Machine-learning estimates, not calculations

| compound | space group | system | functional | remark | result |
|---|---|---|---|---|---|
| InGaZnO4 | P2/m | substitutional Be on the Ga sublattice next to an O interstitial, an ordered alloy | ML-HSE06 | - | association energy for Be_Ga(+1) + O_i(+1) → Be_Ga–O_i(+2) 1.03 eV |
| Hf0.5Zr0.5O2 in hafnia's polar orthorhombic form, with Hf and Zr in alternate (001) planes | - | Ca-on-Zr substitution and Ta occupying one Hf site on neighbouring sites | ML-HSE06 | shallow levels aren't counted | thermodynamic charge transition level (-1/-2) from the valence band 4.96 eV |